Estimated by a model fitted to DFT

GaN (gallium nitride), Be_Ga-Y_Ga / ML-hybrid DFT (HSE06) (remark: shallow levels aren't counted) / (0/-) CTL below the CBM 2.63 eV
2H-tungsten diselenide, In_W-Zn_W / ML-hybrid DFT (HSE06) (remark: shallow levels aren't counted) / (2-/3-) CTL below the CBM 0.37 eV
3C-SiC in F-43m, Ti on C's site next to Zn on C's site / ML-predicted hybrid DFT (HSE06) (remark: shallow levels aren't counted) / (3+/2+) CTL below the CBM 2.23 eV
AlN (aluminum nitride), Sn_Al-Y_Al / surrogate hybrid DFT (HSE06) (remark: shallow levels aren't counted) / (+/-) CTL below the CBM 1.23 eV
Si (silicon), Ag_Si-Ni_i / ML-predicted hybrid DFT (HSE06) (remark: shallow levels aren't counted) / (+/0) CTL below the CBM 0.94 eV
HfSiO4 in I41/amd, Al on Hf's site next to Sr on Si's site / ML-hybrid DFT (HSE06) (remark: shallow levels aren't counted) / (2-/3-) CTL below the CBM 4.13 eV
β-Ga2O3 in C2/m, Be on Ga's site next to Na on Ga's site / estimated hybrid DFT (HSE06) (remark: shallow levels aren't counted) / (-/2-) CTL below the CBM 2.29 eV
cubic indium oxide, C_In-Cu_i / ML-estimated hybrid DFT (HSE06) (remark: shallow levels aren't counted) / (2+/+) CTL below the CBM 0.29 eV